Estimated by a model fitted to DFT

We ran ML-predicted r2SCAN+rVV10 on Im-3m Mo(110) on C2/m TaAs2(10-1) and found that its separation work is 3.02 J/m².
When a hexagonal Nb₂AlC(101̄0)/hexagonal Tb(0001) stack is calculated with ML-predicted r2SCAN+rVV10, the separation work is 2.83 J/m².
When an orthorhombic NiB(111)/orthorhombic NdScO₃(100) stack is calculated with ML-predicted r2SCAN+rVV10 (remark: this method failed a lab check: work of separation), the separation work is 1.58 J/m².
We ran ML-predicted r2SCAN+rVV10 on a hexagonal RhTe(101̄1)/tetragonal PdHg(101) stack and found that its separation work is 1.73 J/m².
We ran ML-predicted r2SCAN+rVV10 on a trigonal CaMg₂As₂(0001)/cubic C(111) stack and found that its separation work is 1.84 J/m².
We ran ML-predicted r2SCAN+rVV10 on a cubic TbZn(110)/tetragonal V₃B₂(110) stack and found that its separation work is 3.57 J/m².
When Pm-3m TmTl(110) on Fm-3m Na2O(110) is calculated with ML-predicted r2SCAN+rVV10 (remark: this method failed a lab check: work of separation), the separation work is 1.94 J/m².
When a hexagonal Pt₂B(0001)/cubic Li₂S(111) stack is calculated with ML-predicted r2SCAN+rVV10 (remark: this method failed a lab check: work of separation), the separation work is 1.25 J/m².
We ran ML-predicted r2SCAN+rVV10 on an orthorhombic TaNi₃(010)/trigonal Ni₂In₃(0001) stack and found that its separation work is 3.38 J/m².
When a rhombohedral CaSnF₆(011̄2)/orthorhombic Zn₂SnO₄(101) [spinel (111)] stack is calculated with ML-predicted r2SCAN+rVV10, the separation work is 0.64 J/m².
We ran ML-predicted r2SCAN+rVV10 on a cubic PrH₂(110)/cubic PaIr₃(110) stack and found that its separation work is 3.78 J/m².
We ran ML-predicted r2SCAN+rVV10 on R-3m MoB2(10-11) on P63/mmc Ti3Al(10-10) and found that its separation work is 5.48 J/m².
When a hexagonal LaGa₂(101̄2)/cubic GeTe(110) stack is calculated with ML-predicted r2SCAN+rVV10 (remark: this method failed a lab check: work of separation), the separation work is 1.57 J/m².
When a tetragonal FePt(001)/tetragonal Pb₂ZrTiO₆(110) [perovskite (100)] stack is calculated with ML-predicted r2SCAN+rVV10 (remark: this method failed a lab check: work of separation), the separation work is 1.67 J/m².
We ran ML-predicted r2SCAN+rVV10 on the CuZn(110)/MoC(101̄0) (tungsten carbide structure) interface (remark: this method has passed no lab check, and failed one on pairs that react) and found that its ideal work of separation (W_sep) is 3.24 J/m².
When a cubic HfB₁₂(110)/monoclinic ScTaO₄(110) stack is calculated with ML-predicted r2SCAN+rVV10 (remark: this method failed a lab check: work of separation), the separation work is 2.22 J/m².